Estimates, from a fitted model

Columns: ML-estimated elastic constant C12 [GPa]; ML-estimated ΔH_f [eV/atom]; ML-estimated Debye characteristic temperature [K]; ML-estimated coefficient of thermal conductivity [W/(m K)]
Ta0.1Nb0.9C0.93: 130 -0.73 750 45.6
Sr0.6Ba0.4: 9 -0.05 130 14.0
Hg3S0.8O1.2Cl2: 33 -0.67 130 0.464
Fe1.95Cr0.65Al0.21O4: 140 -1.99 580 6.7
Si0.1Sn0.9: 38 -0.01 210 27.3
SrAu2.22Ge1.78: 42 -0.47 200 22.5
In2Zn5Ca3O11: 110 -2.25 420 5.3
Co0.39MnGa2.61: 61 -0.23 370 11.0